Machine-learning estimates, not calculations

crystal, functional, work of separation [J/m²]
orthorhombic TlF3(010) with a cubic SrS(100) overlayer, ML-predicted r2SCAN+rVV10, 1.14
cubic GaAs(111)B with a zinc-blende BeTe(111)B overlayer, ML-predicted r2SCAN+rVV10, 1.05